Surrogate-model predictions

1. GaP (gallium(III) phosphide), iron–tungsten defect pair (Fe<sub>Ga</sub>–W<sub>Ga</sub>): estimated hybrid DFT (HSE06) pairing energy (positive = bound) for Fe<sub>Ga</sub><sup>0</sup> + W<sub>Ga</sub><sup>+</sup> ⇌ (Fe<sub>Ga</sub>–W<sub>Ga</sub>)<sup>+</sup> 0.47 eV